Surrogate-model predictions

According to ML-predicted r²SCAN+rVV10, tetragonal Co2B (110) covered by orthorhombic Cu2GeTe3 (101) has a separation work of 3.03 J m⁻².

At the ML-predicted r²SCAN+rVV10 level, β-Mn-type Mo3Al2C (100) covered by orthorhombic WP2 (010) shows a separation work of 2.72 J m⁻².